compound & symmetry & case & theory & remark & result \\
\hline
Bi1 Cu1 Nb1 O9 Pb2 Ti1 & P3c1 & - & ML-HSE06 & - & estimated bandgap energy 2.45 eV \\
amorphous 36.4Sc₂O₃-60.1GeO₂-3.5Bi₂O₃ (mol%) & - & - & ML-r2SCAN+rVV10 & a learned potential made the glass & elastic modulus 100 GPa \\
Ge/Si0.28125Ge0.71875 on InP(110) & - & - & ML-HSE06 + spin-orbit coupling & this method failed a lab check & ΔEc (Si₀.₂₈₁₂₅Ge₀.₇₁₈₇₅ relative to Ge) 0.07 eV \\
AmCrSi2 & P1 & - & ML-r2SCAN & - & resistivity ρ at 300 K 128 uOhm cm \\
Cu1 Pt2 Zn3 & Cmmm & - & ML-r2SCAN & - & plasma frequency 6.97 eV \\
HfTa3C2 & P-3m1 & - & ML-r2SCAN & - & estimated bandgap energy 0.00 eV \\
Er3Cu3Sb4 & I-43d & at 300 K & ML-r2SCAN & - & lattice contribution to thermal conductivity in the isotopically pure limit 2.08 W/mK \\
Y3IrO & Cmcm & (132) surface & ML-r2SCAN & - & electron work function 3.10 eV \\
Ca4In7RhO16 & Pm & Hg on In's site & an ML model of the study of a defect (r2SCAN, against HSE06's band edges, with one trapped carrier's self-interaction removed) & further charges may be stable & formation energy of the defect with the Fermi level at mid-gap, under growth conditions that favour it 0.83 eV \\
Zr & P6₃/mmc & single titanium impurity atom & ML-r2SCAN & - & ΔH_sol (elemental solute reference) 0.26 eV \\
amorphous As15S37Te48 & - & - & ML-r2SCAN+rVV10 & a learned potential made the glass & mass density (ρ) 4.51 g/cm^3 \\
Ti₀.₆Mg₀.₄O₁.₁₆N₀.₂₉–GaN interface & - & - & ML-r2SCAN with hybrid band edges & a learned potential made the glass; this method failed a lab check & electron barrier height 0.54 eV \\
La4In & Pm-3m & - & ML-r2SCAN & - & B0 33.4 GPa \\
Cl3 Cu1 Mn1 & R3̄ & (101̄1)-oriented surface & ML-r2SCAN+rVV10 & - & surface energy γ 0.29 J m-2 \\
Cs4 O6 P2 & P3̄m1 & at 300 K & ML-r2SCAN & - & lattice contribution to thermal conductivity in the isotopically pure limit 0.67 W/mK \\
MAX-phase Ti₂AlN(0001) on a tetragonal AgYTe₂(001) substrate & - & - & ML-r2SCAN+rVV10 & this method failed a lab check & work of separation 2.17 J m-2 \\